ML-r2SCAN+rVV10 gives a Ti(10-11) contact to monolayer Bi<sub>2</sub>Te<sub>3</sub> an ideal work of separation (unrelaxed) of 4.11 J/m².
ML-r2SCAN+rVV10 gives monolayer MoSSe (S side down) on VS2 an ideal work of separation (unrelaxed) of 0.34 J/m².
ML-r2SCAN+rVV10 predicts that a Ru(10-11) contact to monolayer WSi<sub>2</sub>N<sub>4</sub> has an ideal work of separation (unrelaxed) of 0.61 J/m².
ML-r2SCAN+rVV10 gives monolayer PdSe2 on Ru(11-20) an ideal work of separation (unrelaxed) of 5.27 J/m².
ML-r2SCAN+rVV10 gives an As(0001) contact to monolayer MoS<sub>2</sub> an ideal work of separation (unrelaxed) of 0.28 J/m².
ML-r2SCAN+rVV10 predicts that a Pt(110) contact to monolayer SnSe has an ideal work of separation (unrelaxed) of 3.30 J/m².
ML-r2SCAN+rVV10 gives monolayer MoS2 on Zn(0001) an ideal work of separation (unrelaxed) of 0.47 J/m².
ML-r2SCAN+rVV10 predicts that a Cd(0001) contact to monolayer arsenene has an ideal work of separation (unrelaxed) of 0.44 J/m².
ML-r2SCAN+rVV10 gives a NiSi<sub>2</sub>(111) contact to monolayer BiOI an ideal work of separation (unrelaxed) of 0.28 J/m².
ML-r2SCAN+rVV10 predicts that an Ir(111) contact to monolayer ZrNCl has an ideal work of separation (unrelaxed) of 0.38 J/m².
ML-r2SCAN+rVV10 gives a Ni(100) contact to monolayer Sb<sub>2</sub>Te<sub>3</sub> an ideal work of separation (unrelaxed) of 2.68 J/m².
ML-r2SCAN+rVV10 gives monolayer MoTe2 on TaS2 an ideal work of separation (unrelaxed) of 0.36 J/m².